Neural-network predictions for materials that may not exist.

When a fluorine-on-oxygen substitution in Cu7GaAl6O14 in R-3 is calculated with an ML model of the study of a defect (r2SCAN, against HSE06's band edges, with one trapped carrier's self-interaction removed) (remark: further charges may be stable), the defect formation energy E_f (EF at midgap, most favorable chemical potentials) is 2.2 eV. We ran ML-r2SCAN with HSE06 band edges on a hydrogen interstitial in Sr2MgMoO6 in I4/m (under the most favorable growth conditions for the defect) (remark: further charges may be stable) and found that its formation energy ΔEf with the Fermi level at the center of the bandgap is 0.0 eV. We ran an ML model of the study of a defect (r2SCAN, against HSE06's band edges) on Bi on O's site in BiGaO3 in P212121 (remark: further charges may be stable) and found that its defect formation energy E_f (EF at midgap, most favorable chemical potentials) is 3.1 eV. When an oxygen-on-fluorine substitution in Na3AlF6 in Pna2_1 (under the most favorable growth conditions for the defect) is calculated with ML-r2SCAN with HSE06 band edges (remark: further charges may be stable), the formation energy ΔEf with the Fermi level at the center of the bandgap is 1.2 eV. We ran ML-r2SCAN with HSE06 band edges on a vacancy on the neodymium sublattice in Nd3IrO7 in Pm (under the most favorable growth conditions for the defect) (remark: further charges may be stable) and found that its formation energy ΔEf with the Fermi level at the center of the bandgap is 2.8 eV. We ran ML-r2SCAN with HSE06 band edges on Br on O's site in BiVO4 in P21/c (in the growth that favours it most) (remark: further charges may be stable) and found that its formation energy ΔEf with the Fermi level at the center of the bandgap is 1.0 eV. We ran an ML model of the study of a defect (r2SCAN+rVV10, against HSE06's band edges) on a hydrogen interstitial in CdIn4As4S in R3m (remark: further charges may be stable) and found that its defect formation energy E_f (EF at midgap, most favorable chemical potentials) is 1.2 eV. We ran ML-r2SCAN+rVV10 with HSE06 band edges on interstitial Sr in MgSrSe2 in P-4m2 (in the growth that favours it most) (remark: further charges may be stable) and found that its formation energy ΔEf with the Fermi level at the center of the bandgap is 0.6 eV. We ran ML-r2SCAN+rVV10 with HSE06 band edges on C on As's site in K3AlAs2 in P-1 (in the growth that favours it most) (remark: further charges may be stable) and found that its formation energy ΔEf with the Fermi level at the center of the bandgap is 2.6 eV. We ran an ML model of the study of a defect (r2SCAN+rVV10, against HSE06's band edges) on interstitial H in Li2CdSnSe3S in Cm (remark: further charges may be stable) and found that its defect formation energy E_f (EF at midgap, most favorable chemical potentials) is 1.2 eV. When a bismuth-on-cadmium substitution in Cd3BeS4 in I-42m is calculated with an ML model of the study of a defect (r2SCAN, against HSE06's band edges, with one trapped carrier's self-interaction removed) (remark: further charges may be stable), the defect formation energy E_f (EF at midgap, most favorable chemical potentials) is 0.7 eV. We ran ML-r2SCAN with HSE06 band edges on an arsenic-on-selenium substitution in CdSe2 in Pa-3 (under the most favorable growth conditions for the defect) (remark: further charges may be stable) and found that its formation energy ΔEf with the Fermi level at the center of the bandgap is 0.8 eV. When a vacancy on the selenium sublattice in Sn2As2Se5 in P-3m1 (under the most favorable growth conditions for the defect) is calculated with ML-r2SCAN+rVV10 with HSE06 band edges (remark: further charges may be stable), the formation energy ΔEf with the Fermi level at the center of the bandgap is 0.7 eV. We ran ML-r2SCAN with HSE06 band edges on Ni on Ca's site in Ca4P6O19 in P-1 (in the growth that favours it most) (remark: further charges may be stable) and found that its formation energy ΔEf with the Fermi level at the center of the bandgap is 0.6 eV. When an erbium-on-silver substitution in Ag3Zn2F7 in I4/mmm (under the most favorable growth conditions for the defect) is calculated with ML-r2SCAN with HSE06 band edges (remark: further charges may be stable), the formation energy ΔEf with the Fermi level at the center of the bandgap is 1.5 eV. We ran ML-r2SCAN with HSE06 band edges on an aluminum interstitial in AgHf2(AsO4)3 in R-3c (under the most favorable growth conditions for the defect) (remark: further charges may be stable) and found that its formation energy ΔEf with the Fermi level at the center of the bandgap is 3.9 eV. We ran ML-r2SCAN with HSE06 band edges on Ga vacancy in SrLaGa3O7 in Cmm2 (in the growth that favours it most) (remark: further charges may be stable) and found that its formation energy ΔEf with the Fermi level at the center of the bandgap is 3.7 eV. When a holmium-on-magnesium substitution in ordered Mg0.5Cd0.5Te in Cm (under the most favorable growth conditions for the defect) is calculated with ML-r2SCAN+rVV10 with HSE06 band edges (remark: further charges may be stable), the formation energy ΔEf with the Fermi level at the center of the bandgap is 0.9 eV. We ran an ML model of the study of a defect (r2SCAN+rVV10, against HSE06's band edges) on a hydrogen interstitial in OsAs4 in P2_1/c (remark: further charges may be stable) and found that its defect formation energy E_f (EF at midgap, most favorable chemical potentials) is 1.3 eV. When a vacancy on the oxygen sublattice in Sc6TeO12 in R-3 (under the most favorable growth conditions for the defect) is calculated with ML-r2SCAN with HSE06 band edges (remark: further charges may be stable), the formation energy ΔEf with the Fermi level at the center of the bandgap is 1.8 eV. When a germanium-on-zinc substitution in ZnCdBi2Au2S6 in P2_12_12 (under the most favorable growth conditions for the defect) is calculated with ML-r2SCAN+rVV10 with HSE06 band edges (remark: further charges may be stable), the formation energy ΔEf with the Fermi level at the center of the bandgap is 0.6 eV. We ran ML-r2SCAN+rVV10 with HSE06 band edges on an arsenic-on-germanium substitution in Y6ZnGe2S14 in P3 (under the most favorable growth conditions for the defect) (remark: further charges may be stable) and found that its formation energy ΔEf with the Fermi level at the center of the bandgap is 0.9 eV. When a fluorine-on-sulfur substitution in Sb2Te2S in R-3m (under the most favorable growth conditions for the defect) is calculated with ML-r2SCAN+rVV10 with HSE06 band edges (remark: further charges may be stable), the formation energy ΔEf with the Fermi level at the center of the bandgap is 0.8 eV. When a nitrogen-on-oxygen substitution in Ca2(S2O5)(SO3) in P-1 (under the most favorable growth conditions for the defect) is calculated with ML-r2SCAN with HSE06 band edges (remark: further charges may be stable), the formation energy ΔEf with the Fermi level at the center of the bandgap is 2.8 eV. When a phosphorus-on-sulfur substitution in As2SeS2 in P2_1/c (under the most favorable growth conditions for the defect) is calculated with ML-r2SCAN+rVV10 with HSE06 band edges (remark: further charges may be stable), the formation energy ΔEf with the Fermi level at the center of the bandgap is 1.2 eV. We ran ML-r2SCAN with HSE06 band edges on a fluorine-on-sulfur substitution in Er2HfS5 in Pbam (under the most favorable growth conditions for the defect) (remark: further charges may be stable) and found that its formation energy ΔEf with the Fermi level at the center of the bandgap is -0.1 eV. We ran ML-r2SCAN with HSE06 band edges on Si vacancy in Zn2Si2AsP3 in C2 (in the growth that favours it most) (remark: further charges may be stable) and found that its formation energy ΔEf with the Fermi level at the center of the bandgap is 2.4 eV. When a dysprosium-on-hafnium substitution in ordered Hf0.5Ti0.5O2 in I4_1/a (under the most favorable growth conditions for the defect) is calculated with ML-r2SCAN with HSE06 band edges (remark: further charges may be stable), the formation energy ΔEf with the Fermi level at the center of the bandgap is 0.0 eV. When an aluminum-on-beryllium substitution in ordered BeTe0.5Se0.5 in I-42d (under the most favorable growth conditions for the defect) is calculated with ML-r2SCAN with HSE06 band edges (remark: further charges may be stable), the formation energy ΔEf with the Fermi level at the center of the bandgap is 0.6 eV. We ran ML-r2SCAN with HSE06 band edges on a rhodium interstitial in Rb3HTe in Pm-3m (under the most favorable growth conditions for the defect) (remark: further charges may be stable) and found that its formation energy ΔEf with the Fermi level at the center of the bandgap is 2.8 eV. When a hydrogen interstitial in Bi2S3 in Pnma is calculated with an ML model of the study of a defect (r2SCAN+rVV10, against HSE06's band edges) (remark: further charges may be stable), the defect formation energy E_f (EF at midgap, most favorable chemical potentials) is 0.5 eV. When a vacancy on the scandium sublattice in Sc2GeS5 in P2_1/c (under the most favorable growth conditions for the defect) is calculated with ML-r2SCAN+rVV10 with HSE06 band edges (remark: further charges may be stable), the formation energy ΔEf with the Fermi level at the center of the bandgap is 1.6 eV.